Rough figures, taken from calculations and perturbed at random

Compound & Symmetry & System & Theory & Result \\
\hline
wurtzite GaN & - & Sc_Ga-Li_i pair & approximate HSE06 & neutral binding energy -0.18 eV \\
alpha-Al2O3 & R-3c & one C atom in place of a host O atom as a nearest neighbour of interstitial H & approximate HSE06 & complex binding energy, C_O(0) + H_i(+1) → C_O–H_i(+1) 1.34 eV \\
silicon & - & C_Si substitution next to interstitial Fe & approximate HSE06 & pair binding energy at total charge 0 -0.2 eV \\
4H-silicon carbide & - & C-site Cl adjacent to Si-site vanadium & approximate HSE06 hybrid DFT & charge-state transition level (+2/+1) referenced to the VBM 1.84 eV \\